Estimated by a model fitted to DFT

surrogate r2SCAN+rVV10 predicts that NbP(101) (I41md) on ZnAl2O4(111) (Fd-3m) (remark: this method failed a lab check: work of separation) has a work of separation of 1.85 J/m². surrogate r2SCAN+rVV10 gives Pmc21 AlInN2(110) [wurtzite (10-10)] on P63mc BeO(10-10) a work of separation of 1.03 J/m². surrogate r2SCAN+rVV10 predicts that CoSi(100) (P213) on Cu2ZnSiTe4(001) (I-42m) (remark: this method failed a lab check: work of separation) has a work of separation of 1.58 J/m². surrogate r2SCAN+rVV10 gives MgSiAs2(110) (I-42d) on Na2HgO2(001) (I4/mmm) a work of separation of 0.45 J/m². surrogate r2SCAN+rVV10 gives PbTe(100) (Fm-3m) on BiOF(001) (P4/nmm) a work of separation of 0.38 J/m². surrogate r2SCAN+rVV10 gives P4/mmm SrNb4O6(001) on I4mm Pb2ZrTiO6(110) [perovskite (100)] (remark: this method failed a lab check: work of separation) a work of separation of 2.96 J/m². surrogate r2SCAN+rVV10 predicts that NiSi(011) (Pnma) on Mo(110) (Im-3m) has a work of separation of 3.98 J/m². surrogate r2SCAN+rVV10 predicts that AcH2(111) (Fm-3m) on Zr5Si3(0001) (P63/mcm) has a work of separation of 1.9 J/m². surrogate r2SCAN+rVV10 predicts that Li3Sb(110) (Fm-3m) on TlBr(110) (Pm-3m) has a work of separation of 0.73 J/m². surrogate r2SCAN+rVV10 predicts that Ni3N(11-21) (P6322) on Co(110) (Fm-3m) has a work of separation of 3.87 J/m². surrogate r2SCAN+rVV10 gives SrSn(111) (Cmcm) on Pt2B(0001) (P63/mmc) a work of separation of 2.54 J/m². surrogate r2SCAN+rVV10 predicts that RhTe(10-11) (P63/mmc) on ScVO4(100) (I41/amd) (remark: this method failed a lab check: work of separation) has a work of separation of 0.4 J/m².